Surrogate-model predictions

{"compound": "V3S(110) (I-42m)/MgAu(110) (Pm-3m) junction", "method": "ML-estimated r²SCAN+rVV10", "work of separation [J/m²]": 2.1}
{"compound": "PrHg(110) (Pm-3m)/Ta4AlC3(0001) (P63/mmc) junction", "method": "ML-estimated r²SCAN+rVV10", "work of separation [J/m²]": 2.78}
{"compound": "TaN(11-20) (P-62m)/Ir(100) (Fm-3m) junction", "method": "ML-estimated r²SCAN+rVV10", "work of separation [J/m²]": 2.88}
{"compound": "CrB4(101) (Pnnm)/Ti(10-11) (P63/mmc) junction", "method": "ML-estimated r²SCAN+rVV10", "work of separation [J/m²]": 5.26}
{"compound": "CuPd(110) on top of LaGaO3(010)", "method": "ML-estimated r²SCAN+rVV10", "remark": "this method failed a lab check: a work of adhesion's change between two substrates", "work of separation [J/m²]": 1.88}
{"compound": "Pt(001) on MoSi-ended Mo3Si(001) (A15 structure)", "method": "ML-estimated r²SCAN+rVV10", "remark": "this method has passed no lab check, and failed one on pairs that react", "work of separation [J/m²]": 4.91}
{"compound": "MoSi2(101) (I4/mmm)/NiS(11-20) (R3m) junction", "method": "ML-estimated r²SCAN+rVV10", "work of separation [J/m²]": 2.26}
{"compound": "Ti8C5(01-12) (R-3m)/Ta(110) (Im-3m) junction", "method": "ML-estimated r²SCAN+rVV10", "work of separation [J/m²]": 4.01}
{"compound": "V(110) on top of bixbyite-structured In2O3(110)", "method": "ML-estimated r²SCAN+rVV10", "remark": "this method failed a lab check: a work of adhesion's change between two substrates", "work of separation [J/m²]": 4.13}
{"compound": "HfIr3(110) (Pm-3m)/PtSn(10-11) (P63/mmc) junction", "method": "ML-estimated r²SCAN+rVV10", "work of separation [J/m²]": 3.73}
{"compound": "Co2MnGe(111) (Fm-3m)/LaOF(101) (P4/nmm) junction", "method": "ML-estimated r²SCAN+rVV10", "remark": "this method failed a lab check: work of separation", "work of separation [J/m²]": 1.65}
{"compound": "Ir(111) on top of Hf-terminated HfB2(0001)", "method": "ML-estimated r²SCAN+rVV10", "remark": "this method has passed no lab check, and failed one on pairs that react", "work of separation [J/m²]": 6.21}
{"compound": "YSi2(101) (I41/amd)/SiC(100) (F-43m) junction", "method": "ML-estimated r²SCAN+rVV10", "remark": "this method failed a lab check: work of separation", "work of separation [J/m²]": 4.02}
{"compound": "P(010) (Cmce)/SnSe(100) (Pnma) junction", "method": "ML-estimated r²SCAN+rVV10", "work of separation [J/m²]": 0.37}
{"compound": "I4/mmm NbGa3(001) on P42/mnm ZnF2(100)", "method": "ML-estimated r²SCAN+rVV10", "remark": "this method failed a lab check: work of separation", "work of separation [J/m²]": 0.92}
{"compound": "Ti3O(0001) (P-31c)/Mo(110) (Im-3m) junction", "method": "ML-estimated r²SCAN+rVV10", "work of separation [J/m²]": 5.55}
{"compound": "NbC(100) (Fm-3m)/Tc(10-11) (P63/mmc) junction", "method": "ML-estimated r²SCAN+rVV10", "work of separation [J/m²]": 3.98}
{"compound": "NiB(010) (Cmcm)/BeO2H2(011) (P212121) junction", "method": "ML-estimated r²SCAN+rVV10", "remark": "this method failed a lab check: work of separation", "work of separation [J/m²]": 0.4}
{"compound": "Im-3m W(110) on P-3m1 La2O3(0001)", "method": "ML-estimated r²SCAN+rVV10", "remark": "this method failed a lab check: work of separation", "work of separation [J/m²]": 1.6}
{"compound": "Pt2Si3(0001) (P63/mmc)/Cr3C2(001) (Pnma) junction", "method": "ML-estimated r²SCAN+rVV10", "work of separation [J/m²]": 3.79}
{"compound": "Nd(0001) (P63/mmc)/SrPd2(111) (Fd-3m) junction", "method": "ML-estimated r²SCAN+rVV10", "work of separation [J/m²]": 1.92}
{"compound": "Pm-3m SrHg(110) on P63mc GaN(11-20)", "method": "ML-estimated r²SCAN+rVV10", "remark": "this method failed a lab check: work of separation", "work of separation [J/m²]": 1.41}
{"compound": "Tb(10-10) (P63/mmc)/LuMg(100) (Pm-3m) junction", "method": "ML-estimated r²SCAN+rVV10", "work of separation [J/m²]": 2.13}
{"compound": "Pd(001) on ReB2(11−20) (rhenium diboride structure)", "method": "ML-estimated r²SCAN+rVV10", "remark": "this method has passed no lab check, and failed one on pairs that react", "work of separation [J/m²]": 4.65}
{"compound": "Ta5N6(0001) (P63/mcm)/BeF2(10-10) (P3121) junction", "method": "ML-estimated r²SCAN+rVV10", "remark": "this method failed a lab check: work of separation", "work of separation [J/m²]": 1.52}
{"compound": "P42/nmc HfO2(001) on Fd-3m ZnAl2O4(100)", "method": "ML-estimated r²SCAN+rVV10", "work of separation [J/m²]": 2.93}
{"compound": "Fm-3m AcH2(111) on R-3m PdCoO2(01-12)", "method": "ML-estimated r²SCAN+rVV10", "work of separation [J/m²]": 2.54}
{"compound": "P-3m1 TiSe2(0001) on P21/c Ba2TiO4(010)", "method": "ML-estimated r²SCAN+rVV10", "remark": "this method failed a lab check: work of separation", "work of separation [J/m²]": 0.45}
{"compound": "CuInO2(01-12) (R-3m)/CaGa2As2(11-20) (R-3m) junction", "method": "ML-estimated r²SCAN+rVV10", "work of separation [J/m²]": 1.43}
{"compound": "Si(110) (Fd-3m)/GaF3(01-12) (R-3c) junction", "method": "ML-estimated r²SCAN+rVV10", "work of separation [J/m²]": 1.28}
{"compound": "HgIn(11-20) (R-3m)/SrHg(110) (Pm-3m) junction", "method": "ML-estimated r²SCAN+rVV10", "work of separation [J/m²]": 1.41}
{"compound": "PdHg(110) (P4/mmm)/RhTe(10-11) (P63/mmc) junction", "method": "ML-estimated r²SCAN+rVV10", "work of separation [J/m²]": 1.77}